crystal & symmetry & case & functional & remark & result \\
\hline
RaClF$_{5}$ & #2 & (100) face & ML-r2SCAN & - & VBM depth below vacuum 7.69 eV \\
Mg$_{4}$Zn$_{4}$TeS$_{7}$ & #216 & V$_\text{Mg}$ migration, ion charge: 1, path: the easiest & ML-HSE06 on a learned potential's paths & - & activation barrier for hopping 0.86 eV \\
Lu2Te & Pnma & (100) surface & ML-r2SCAN+rVV10 & - & surface energy per unit area 0.99 J m-2 \\
NbRu$_{3}$SnSb$_{3}$ & #146 & - & ML-r2SCAN & - & electron-phonon resistivity at 300 K 90 μΩ cm \\
Mg$_{0.7}$Si$_{0.3}$O$_{1.3}$/InP & - & - & ML-r2SCAN with hybrid band edges & a learned potential made the glass; this method failed a lab check & conduction band offset (CBO, the insulator relative to the semiconductor) 2.91 eV \\
ZrTi$_{5}$Zn$_{6}$ & #71 & (011) face & ML-r2SCAN & - & work function Φ 3.92 eV \\
PtSeO & P3m1 & (11-20) surface & ML-r2SCAN+D4 & - & surface energy per unit area 1.53 J m-2 \\
AgHg$_{2}$AlTe$_{4}$ & #121 & Se interstitial, in the growth that favours it most & ML-r2SCAN+rVV10 with HSE06 band edges & further charges may be stable & E$_{form}$ (E$_{F}$ at midgap) 1.67 eV \\
GdHg$_{3}$I$_{7}$Cl$_{2}$ & #12 & - & ML-r2SCAN+rVV10 & - & estimated band gap E$_{g}$ 2.08 eV \\
MgZn$_{3}$Hg$_{12}$S$_{16}$ & #1 & (101) face, from the bulk band edges & ML-r2SCAN+rVV10 & - & VBM depth below vacuum 6.01 eV \\
film of crystalline MoSnN$_{2}$ on Al$_{2}$O$_{3}$, with 2 O/nm² at the interface & - & - & ML-r2SCAN & a learned potential made the glass & unrelaxed work of separation 2.18 J m-2 \\
junction between GaSb and In$_{0.125}$Al$_{0.875}$P$_{0.1875}$Sb$_{0.8125}$, pseudomorphic on InSb(001) & - & - & ML-HSE06+SOC & this method failed a lab check & conduction band discontinuity ΔE$_{c}$ (positive if higher in the second layer) 0.48 eV \\